ML estimates for possibly hypothetical materials (not first-principles results):

According to an ML model of the study of adsorption in HSE06 (starting from r²SCAN's structures), GeLiNiSc (100) [#216] has an adsorption energy of H by HSE06 of -0.86 eV.
At the ML model of the study of adsorption in HSE06 (starting from r²SCAN's structures) level, Ga<sub>2</sub>Ir (100) [#65] shows an adsorption energy of H by HSE06 of -0.35 eV.
At the ML-RPBE level, Co<sub>2</sub>O<sub>7</sub>V<sub>2</sub> (101) [#43] shows an adsorption energy of H by RPBE of -0.31 eV.
According to ML-RPBE, Mo<sub>3</sub>S<sub>4</sub> (21-31) [#148] has an adsorption energy of N by RPBE of 0.94 eV.
At the ML-RPBE level, the (10-11) surface of NiSc3Sn4 [P-3m1] shows an adsorption energy of H by RPBE of -0.32 eV.
At the ML model of the study of adsorption in HSE06+D4 (starting from r²SCAN's structures) level, the (001) surface of Pd4CuGaP [P4/mmm] shows an adsorption energy of H by HSE06+D4 of -0.53 eV.
According to ML-r²SCAN, AsMgSbSn (010) [#9] has an adsorption energy of OH by r2SCAN of -0.69 eV.
At the ML-RPBE level, Be<sub>7</sub>Pd<sub>9</sub>Tc<sub>2</sub> (010) [#65] shows an adsorption energy of CH3 by RPBE of 0.88 eV.